Estimated by a model fitted to DFT

Formula  Functional  Remark  Work of separation [J/m²]
I4/mcm Ta2Si(101) on I4/mcm CuAl2(110)  ML-estimated r2SCAN+rVV10  -  3.3
CuAu(101) on TiN(110) (rock salt structure)  ML-estimated r2SCAN+rVV10  this method has passed no lab check, and failed one on pairs that react  2.59
orthorhombic NiB (010)/cubic GaAs (100) stack  ML-estimated r2SCAN+rVV10  this method failed a lab check: work of separation  1.49
tetragonal Ta2Ni (110)/cubic CoAl (110) stack  ML-estimated r2SCAN+rVV10  -  4.66
I4/mcm W5Si3(110) on Cmcm ScGe(001)  ML-estimated r2SCAN+rVV10  -  3.02
hexagonal MoP (10-10)/rhombohedral IrF3 (10-11) stack  ML-estimated r2SCAN+rVV10  this method failed a lab check: work of separation  1.96
tetragonal Ba4As2O (001)/HfO2 (100) [Pca2_1] stack  ML-estimated r2SCAN+rVV10  -  1.06
cubic ThSe (100)/trigonal Ag2F (01-11) stack  ML-estimated r2SCAN+rVV10  -  2.19
Im-3m Li(110) on Fm-3m BaTe(100)  ML-estimated r2SCAN+rVV10  this method failed a lab check: work of separation  0.55
rhombohedral Y2C (0001)/rhombohedral RbLaO2 (0001) stack  ML-estimated r2SCAN+rVV10  this method failed a lab check: work of separation  0.27
Fm-3m Na2Se(111) on Cmcm BaZnOS(010)  ML-estimated r2SCAN+rVV10  -  0.27
Pm-3n Nb3Au(111) on Pm-3m K3OI(100)  ML-estimated r2SCAN+rVV10  this method failed a lab check: work of separation  2.08
Pt (111)/fluorite-type CdF2 (110) stack  ML-estimated r2SCAN+rVV10  this method failed a lab check: a work of adhesion's change between two substrates  0.99
orthorhombic Y4C5 (110)/orthorhombic GeS (100) stack  ML-estimated r2SCAN+rVV10  this method failed a lab check: work of separation  1.26
cubic YIr2 (110)/cubic PrH2 (110) stack  ML-estimated r2SCAN+rVV10  -  2.98
hexagonal BaAg5 (11-21)/tetragonal Ba4Sb2O (001) stack  ML-estimated r2SCAN+rVV10  this method failed a lab check: work of separation  0.9